ML estimates for possibly hypothetical materials:

With ML-r2SCAN, we obtain for Ta2Nb2GePC2 (space group C2, monoclinic) an elastic constant C13 of 169 GPa.

With ML-r2SCAN, we obtain for Cu2PuZr2Se6 (space group C2/m, monoclinic) a N(EF) with SOC of 0.378 per eV per atom.